Q: What does ML-r²SCAN give for tetragonal W7TaSi16 (I4/mmm)?
A: The plasma frequency is 3.1 eV.

Task: estimate the ML-r²SCAN result for rhombohedral Sc37Ca2Si34 (R-3m).
Answer: plasma frequency 1.6 eV

Task: estimate the ML-r2SCAN, from the Fermi surface result for IrRu2 (Cmcm).
Answer: mean plasma frequency 8.0 eV

Q: What does ML-r2SCAN+rVV10 give for orthorhombic Cu2SbTe2Se (Cmc2_1)?
A: The plasma frequency is 2.2 eV.

Q: What does ML-r2SCAN+rVV10 give for tetragonal CuFr2O2 (I4/mmm)?
A: The plasma frequency is 0.9 eV.

Q: What does ML-r²SCAN give for monoclinic MoZn2Au6 (C2/m)?
A: The plasma frequency is 4.3 eV.

Q: What does ML-r²SCAN give for tetragonal Ir2Zn2Sc3Zr3 (P4/nmm)?
A: The plasma frequency is 2.8 eV.

Q: What does ML-r²SCAN give for monoclinic Y4AsTe2 (C2/m)?
A: The plasma frequency is 2.1 eV.